Machine-learning estimates, not calculations

Calculations on interstitial Co next to interstitial H in diamond cubic Si (space group Fd-3m) with ML-predicted HSE06 (remark: shallow levels aren't counted) yield an energy of the +2/0 transition above the valence band top of 0.06 eV.